formula & space group & case & functional & remark & result \\
\hline
ditungsten carbide & P6$_3$/m & - & ML-r²SCAN & - & electron-phonon resistivity at 300 K 52 μΩ-cm \\
Mg3Se4 & P-421m & neutral Se vacancy, Se-rich & ML-r2SCAN+rVV10 & - & defect formation energy 1.17 eV \\
amorphous Ge29Se55Te16 & - & - & ML-r2SCAN with HSE06's shift & a learned potential made the glass; this method failed a lab check & predicted E$_g$ (Tauc) 1.28 eV \\
Zr$_2$Cu/gallium nitride (10-10) & - & - & ML-r2SCAN with HSE06 band edges & this method failed a lab check & Schottky barrier height for electrons 0.69 eV \\
melt-quenched amorphous Si$_{0.81}$Mg$_{0.19}$O$_{1.81}$ & - & - & ML-r²SCAN & a learned potential made the glass & predicted electronic gap counting tail states 4.57 eV \\
ZnH$_{18}$C$_6$N$_2$Cl$_2$O$_2$ & P2$_1$ & - & ML-r2SCAN+rVV10 & - & electron band mass 1.06 m0 \\
PbHfO3/Sr0.5Ca0.5Zr0.5Ti0.5O3 on SrTiO3(001) & - & - & an ML model of a dielectric-dependent hybrid with spin–orbit coupling & this method failed a lab check & VBM of PbHfO$_3$ relative to Sr$_{0.5}$Ca$_{0.5}$Zr$_{0.5}$Ti$_{0.5}$O$_3$ 1.16 eV \\
KTbTe$_2$ & R-3m & Na substitutional on K, growth conditions giving the lowest defect formation energy & ML-r2SCAN+rVV10 with HSE06 band edges & further charges may be stable & defect formation energy at mid-gap 0.03 eV \\
Sc4IrAl12 & Im-3m & - & ML-r²SCAN & - & electron-phonon resistivity at 300 K 23.0 μΩ-cm \\
Cd4SeS3 & R3m & interstitial H & ML-HSE & further charges may be stable & donor level (+1/0) above E$_v$ 1.70 eV \\
cubic aluminum arsenide (111)A covered by rhombohedral PdCoO$_2$(01-12) & - & - & ML-r2SCAN+rVV10 & this method failed a lab check & interfacial work of separation 1.70 J/m^2 \\
melt-quenched amorphous S$_{0.62}$Si$_{0.38}$ & - & - & ML-r2SCAN+rVV10 & a learned potential made the glass & density 2.05 g/cm^3 \\
Al$_{0.3125}$Ga$_{0.6875}$As$_{0.9375}$Sb$_{0.0625}$/Al$_{0.8125}$Ga$_{0.1875}$As$_{0.6875}$Sb$_{0.3125}$ heterojunction grown on GaAs(110) & - & - & ML-HSE06 with spin–orbit coupling & this method failed a lab check & VBM of Al$_{0.3125}$Ga$_{0.6875}$As$_{0.9375}$Sb$_{0.0625}$ relative to Al$_{0.8125}$Ga$_{0.1875}$As$_{0.6875}$Sb$_{0.3125}$ -0.18 eV \\
amorphous SiO2/HfO2 with an oxide layer of 75% Ba and 25% Zr & - & - & ML-r²SCAN & a learned potential made the glass; this method failed a lab check; the HfO2 is largely crystalline & Vth change -1.134 V \\
C$_8$H$_{11}$Cl$_3$CuN$_4$O$_3$ & P-1 & - & ML-r2SCAN+rVV10 & - & hole effective mass m$_p$* 11.5 m0 \\
zinc telluride & P6$_3$mc & Zn vacancy, growth conditions giving the lowest defect formation energy & ML-r2SCAN+rVV10 with HSE06 band edges & further charges may be stable & defect formation energy at mid-gap 0.10 eV \\
Tl3NpS3 & P21/m & (011) surface & ML-r2SCAN+rVV10 & - & E$_{surf}$ 0.33 J/m^2 \\
amorphous As24Sb4Te72 & - & - & ML-r2SCAN+rVV10 & a learned potential made the glass & Young's modulus 19.3 GPa \\
Au$_3$Co$_4$Pb$_3$Ta$_6$Zr$_5$ & R3m & - & ML-r²SCAN & - & plasma energy ħω_p 1.64 eV \\
interface between gold(111) and yttrium oxyfluoride (0001) & - & - & ML-r2SCAN+rVV10 & this method failed a lab check & interfacial work of separation 0.44 J/m^2 \\
(010) Cd$_2$O$_4$Pb surface & Pbam & - & ML-r²SCAN & - & VBM depth below vacuum 6.26 eV \\
NiPaPt & Cmcm & - & ML-r²SCAN & - & shear modulus 44.7 GPa \\
scandium fluoride & Pnma & Sc vacancy & ML-r2SCAN with HSE06 band edges & further charges may be stable & acceptor level (0/−1) above E$_v$ 2.23 eV \\
interface between scandium trialuminide (111) and C-terminated molybdenum monocarbide (0001) & - & - & ML-r2SCAN+rVV10 & this method failed a lab check & interfacial work of separation 5.42 J/m^2 \\